Q: What does ML-r²SCAN with HSE06's shift give for a-Ti44Ge22As10Te24 (remark: a learned potential made the glass; this method failed a lab check)?
A: The estimated optical band gap (Tauc) is 1.91 eV.